Compound & Space group & Method & Result \\
\hline
Hf$_4$Cu$_3$SrO$_{12}$ & Im-3, #204 & ML-r²SCAN & electron effective mass m* 8 m_0 \\
Ti$_2$HfCa$_3$N$_6$ & P4$_2$22, #93 & ML-r²SCAN & average LTC at 300 K excluding isotope scattering, from r2SCAN Boltzmann transport calculations 4 W/mK \\